Approximate values from a learned model for known or invented materials.

Task: estimate the ML-r2SCAN+U shifted to the HSE06 gap result for LiFeCr2O8 (lithium iron chromium oxide) (space group C2/m).
Answer: refractive index at 589 nm 2.35

Task: estimate the ML-r2SCAN+rVV10 shifted to the HSE06 gap result for Na2FrSbBr6 (space group R3).
Answer: refractive index at 589 nm 2.02

Task: estimate the ML-r2SCAN+rVV10 shifted to the HSE06 gap result for TlCs6H4I8 (space group P6_3).
Answer: refractive index at 589 nm 1.92

Task: estimate the ML-r2SCAN+U shifted to the HSE06 gap result for Na2Sn2Cl3F3 (space group R32).
Answer: refractive index at 589 nm 1.83